Estimated by a model fitted to DFT

Q: What does surrogate r2SCAN+rVV10 give for a δ-NbN(100)/monoclinic Ag2SiS3(001) junction (remark: this method failed a lab check: work of separation)?
A: The ideal work of separation is 0.7 J/m2.

Task: estimate the surrogate r2SCAN+rVV10 result for Sc(0001) on TiB(210) (FeB structure) (remark: this method has passed no lab check, and failed one on pairs that react).
Answer: ideal work of separation 3.3 J/m2

Task: estimate the surrogate r2SCAN+rVV10 result for a tetragonal TiGa3(101)/monoclinic HfO2(11-1) junction (remark: this method failed a lab check: work of separation).
Answer: ideal work of separation 1.1 J/m2

Task: estimate the surrogate r2SCAN+rVV10 result for Cmcm NiB(110) on Fm-3m Pt(100).
Answer: ideal work of separation 4 J/m2

Task: estimate the surrogate r2SCAN+rVV10 result for an orthorhombic Ca3SiO(001)/orthorhombic KO(110) junction.
Answer: ideal work of separation 1.2 J/m2

Q: What does surrogate r2SCAN+rVV10 give for a cubic CsPbF3(100)/fergusonite GdNbO4(110) junction?
A: The ideal work of separation is 1 J/m2.

Task: estimate the surrogate r2SCAN+rVV10 result for Pm-3m HoRh(110) on Pm-3m LuPd(111).
Answer: ideal work of separation 2.6 J/m2

Task: estimate the surrogate r2SCAN+rVV10 result for a rhombohedral TlErS2(0001)/trigonal Er2O2Se(0001) junction.
Answer: ideal work of separation 0.2 J/m2

Q: What does surrogate r2SCAN+rVV10 give for a cubic HoTl(100)/tetragonal Pb2ZrTiO6(110) [perovskite (100)] junction (remark: this method failed a lab check: work of separation)?
A: The ideal work of separation is 3.1 J/m2.

Q: What does surrogate r2SCAN+rVV10 give for an orthorhombic Pt3Ge2(001)/α-SrTa2O6(101) junction (remark: this method failed a lab check: work of separation)?
A: The ideal work of separation is 1 J/m2.

Task: estimate the surrogate r2SCAN+rVV10 result for an α-Ti3SiC2(0001)/orthorhombic Nb5B6(010) junction.
Answer: ideal work of separation 4.8 J/m2

Task: estimate the surrogate r2SCAN+rVV10 result for an anti-Ruddlesden-Popper Ca4P2O(110)/hexagonal AlN(10-10) junction.
Answer: ideal work of separation 1 J/m2

Task: estimate the surrogate r2SCAN+rVV10 result for Ga(010) on BeO(10−10) (wurtzite structure) (remark: this method failed a lab check: a work of adhesion's change between two substrates).
Answer: ideal work of separation 0.4 J/m2

Task: estimate the surrogate r2SCAN+rVV10 result for a tetragonal Nb3Si2(110)/monoclinic Te2O5(001) junction (remark: this method failed a lab check: work of separation).
Answer: ideal work of separation 2.7 J/m2

Q: What does surrogate r2SCAN+rVV10 give for a fcc Au(111)/orthorhombic FeSe2(010) junction (remark: this method failed a lab check: work of separation)?
A: The ideal work of separation is 1.1 J/m2.

Q: What does surrogate r2SCAN+rVV10 give for a cubic MgSe(100)/rhombohedral Sb2Te3(0001) junction?
A: The ideal work of separation is 0.3 J/m2.

Q: What does surrogate r2SCAN+rVV10 give for a δ-NbN(100)/monoclinic TiO(20-1) junction?
A: The ideal work of separation is 1.6 J/m2.

Task: estimate the surrogate r2SCAN+rVV10 result for a hcp Os(10-11)/tetragonal ZrO2(001) junction (remark: this method failed a lab check: work of separation).
Answer: ideal work of separation 1.9 J/m2

Task: estimate the surrogate r2SCAN+rVV10 result for the Rh(111)/TiO2(001) (anatase type) interface (remark: this method failed a lab check: a work of adhesion's change between two substrates).
Answer: ideal work of separation 1.5 J/m2

Q: What does surrogate r2SCAN+rVV10 give for Fm-3m PaN(100) on Pm-3m KMgH3(100) (remark: this method failed a lab check: work of separation)?
A: The ideal work of separation is 0.4 J/m2.

Task: estimate the surrogate r2SCAN+rVV10 result for a tetragonal SrHBr(001)/cubic MgAl2O4(100) junction.
Answer: ideal work of separation 0.8 J/m2

Task: estimate the surrogate r2SCAN+rVV10 result for a cubic TmAu(100)/monoclinic BiVO4(010) junction (remark: this method failed a lab check: work of separation).
Answer: ideal work of separation 2.9 J/m2

Q: What does surrogate r2SCAN+rVV10 give for a monoclinic TaSb2(10-1)/B2 TbMg(100) junction?
A: The ideal work of separation is 2.4 J/m2.

Q: What does surrogate r2SCAN+rVV10 give for a cubic Ca(100)/tetragonal Mo2B(001) junction?
A: The ideal work of separation is 2.5 J/m2.